Properties predicted by machine learning (not first-principles results):

monoclinic intermetallic MgPdRh3 (No. 11); ML-r2SCAN; minimum Drude plasma frequency over polarization directions: 2.71 eV
orthorhombic Ca2Pt5Si3 (calcium platinum silicide) (No. 72); ML-r2SCAN; minimum Drude plasma frequency over polarization directions: 2.60 eV
LaNi2Al2 (P4/nmm); ML-r2SCAN; minimum Drude plasma frequency over polarization directions: 2.84 eV
monoclinic intermetallic SrRb5 (No. 8); ML-r2SCAN; minimum Drude plasma frequency over polarization directions: 2.77 eV